Values estimated by a neural network

Calculations on InY(PrO3)2 (#148) with ML-HSE06 (remark: 4f levels left out) yield a predicted band gap of 5.56 eV.
With ML-r2SCAN with HSE06 band edges, we obtain for a S_Hg center in AgHg2BS4 (#31) (optimal growth conditions for forming the defect) (remark: further charges may be stable) a ΔHf (EF = E_VBM + Eg/2) of 1.42 eV.
Calculations on Pt2GeP (#14) with ML-r2SCAN yield a predicted band gap of 0.00 eV.
With ML-r2SCAN+rVV10, we obtain for C5Ag6Br2HgI2N2 (P-1) a CBM effective mass of 0.70 m_e.
Calculations on a Cl_O center in LiC2O2 (#12) (optimal growth conditions for forming the defect) with ML-r2SCAN with HSE06 band edges (remark: further charges may be stable) yield a ΔHf (EF = E_VBM + Eg/2) of 2.26 eV.
Calculations on α-FeSi2 on InGaAs2(001) with ML-r2SCAN yield an interfacial energy per unit area (γ_int) of 1.84 J m⁻².
With an ML model of the study of a defect (r2SCAN+rVV10, against HSE06's band edges), we obtain for Sb on Te's site in MgHgTeS (R3m) (remark: further charges may be stable) a defect formation enthalpy at mid-gap EF under the growth conditions most favourable to the defect of 0.76 eV.
Calculations on MgSn7Ta8O28 (#3) with ML-HSE06 yield an E_f of -2.36 eV atom⁻¹.
With ML-r2SCAN with HSE06 band edges, we obtain for a V_F center in Na2Ca2GdLuF12 (#2) (optimal growth conditions for forming the defect) (remark: further charges may be stable) a ΔHf (EF = E_VBM + Eg/2) of -1.55 eV.
Calculations on the Sn(100)/Na2O(110) interface with ML-r2SCAN+rVV10 (remark: this method failed a lab check) yield a work of interfacial separation per unit area of 0.92 J m⁻².
Calculations on Mg2PbS3 (#14) with ML-HSE06+D3 yield an E_f of -1.23 eV atom⁻¹.
Calculations on C on Sn's site in Ba2Sn (Pnma) with ML-r2SCAN with HSE06 band edges (remark: further charges may be stable) yield a trap level Et − Ev (+1/0) of 0.18 eV.